Li21Ag3Sb4As4 (I4_1/amd, #141) by ML-r2SCAN meta-GGA -> predicted energy band gap 0.88 eV
YTaVRh3Sb3 (Cm, #8) by ML-SCAN -> predicted energy band gap 0.36 eV